These calculated values have been blurred a little, so none is exact

{"formula": "wurtzite ZnO", "case": "H_i interstitial beside substitutional Ga on the Zn sublattice", "xc": "approximate HSE06", "binding energy (positive if they attract) (Fermi level at mid-gap) [eV]": -0.48}
{"formula": "Ge-I", "case": "vacant Ge site paired with P occupying one Ge site at nearest-neighbour distance", "xc": "approximate HSE06", "binding energy of the complex formed via P_Ge(+1) + v_Ge(-3) → P_Ge–v_Ge(-2) [eV]": 0.81}
{"formula": "monoclinic HfO2", "sg": "P21/c", "case": "Al at a site normally held by Hf immediately neighbouring Al at a site normally held by Hf", "xc": "approximate HSE06", "E_B (neutral) [eV]": 1.45}
{"formula": "zircon (ZrSiO4)", "case": "F on O's site next to P on Si's site", "xc": "approximate HSE06", "remark": "the host may rearrange around F_O(-1)", "stabilization energy of the pair in F_O(-1) + P_Si(+1) → F_O–P_Si(0) [eV]": 1.87}
{"formula": "bulk 2H-MoS2", "case": "substitutional Ti on the Mo site and the C-on-S substitution on neighbouring sites", "xc": "approximate HSE06", "binding energy associated with C_S(0) + Ti_Mo(-2) → C_S–Ti_Mo(-2) [eV]": -0.26}
{"formula": "anatase TiO2", "sg": "I41/amd", "case": "complex of niobium replacing a titanium atom and a vacant titanium site", "xc": "approximate HSE06", "remark": "the host may rearrange around Nb_Ti–v_Ti(0); the host may rearrange around v_Ti(0)", "neutral complex dissociation energy [eV]": 1.86}
{"formula": "silicon", "case": "Sn on the Si site next to a V_Si vacancy", "xc": "approximate HSE06", "binding energy (Fermi level at mid-gap) [eV]": 1.22}
{"formula": "MgO", "sg": "Fm-3m", "case": "Al on Mg's site next to B on Mg's site", "xc": "approximate HSE06", "remark": "Al_Mg–B_Mg can rearrange into a lower defect", "association energy for Al_Mg(+1) + B_Mg(0) → Al_Mg–B_Mg(+1) [eV]": 0.6}
{"formula": "monoclinic ZrO2", "case": "complex of a Ge_Zr substitution and substitutional titanium on the zirconium sublattice", "xc": "approximate HSE06", "complex binding energy for total charge -3 [eV]": 0.01}
{"formula": "alpha-Al2O3", "sg": "R-3c", "case": "C on Al's site next to a vacancy of O", "xc": "approximate HSE06", "remark": "C_Al–v_O(-2) can rearrange into a lower defect; C_Al–v_O can rearrange into a lower defect; the host may rearrange around C_Al(-2)", "binding energy of the pair in charge state -2 [eV]": 2.12}
{"formula": "Hf0.5Zr0.5O2 in hafnia's polar orthorhombic form, with Hf and Zr in alternate (001) planes", "case": "nearest-neighbor pair of a H atom at an interstitial site and an Y_Hf substitution", "xc": "approximate HSE06", "binding energy with pair and constituents neutral [eV]": 4.93}
{"formula": "beta-Ga2O3", "sg": "C2/m", "case": "Cl at a site normally held by O with Mg at a site normally held by Ga as its nearest neighbour", "xc": "approximate HSE06", "complex binding energy with E_F at the conduction band's bottom [eV]": 0.7}
{"formula": "zinc-blende AlAs", "case": "O substituting for As next to the O_As substitutional defect", "xc": "approximate HSE06", "charge-conserving binding energy for O_As(+1) + O_As(+1) → O_As–O_As(+2) [eV]": 0.02}
{"formula": "α-SnO", "sg": "P4/nmm", "case": "yttrium at a tin site paired with an oxygen vacancy", "xc": "approximate HSE06", "remark": "Y_Sn–v_O(+1) has rearranged away from the named sites", "binding energy, neutral complex from neutral partners [eV]": 0.21}
{"formula": "bulk 2H-WSe2", "case": "nearest-neighbor pair of the W vacancy and a P atom occupying a Se site", "xc": "approximate HSE06", "remark": "P_Se–v_W(-3) may not be converged; P_Se–v_W can rearrange into a lower defect", "binding energy (positive if they attract) (P_Se(-1) + v_W(-2) → P_Se–v_W(-3)) [eV]": -0.79}
{"formula": "zinc-blende InP", "case": "Mg on In's site next to Mg on In's site", "xc": "approximate HSE06", "binding energy for Mg_In(-1) + Mg_In(-1) → Mg_In–Mg_In(-2) [eV]": -0.17}